Approximate values from a learned model for possibly hypothetical materials (not simulated directly).

We ran ML-r2SCAN+rVV10 on Sb11As33P4 (space group P-6) and found that its elastic constant (C13) is 15 GPa.